Calculated results with some random noise added

ferroelectric orthorhombic hafnia, defect pair of a substitutional carbon impurity at the oxygen site and a substitutional zirconium impurity at the hafnium site
functional: approximate HSE06
binding energy (positive if they attract) (C_O(+3) + Zr_Hf(0) → C_O–Zr_Hf(+3)): 0.04 eV

4H-SiC in P63mc, vacancy of Si next to a vacancy of Si
functional: approximate HSE06
remark: v_Si–v_Si(0) can rearrange into a lower defect; v_Si can rearrange into a lower defect
binding energy (positive if they attract) (between neutral defects): 0.42 eV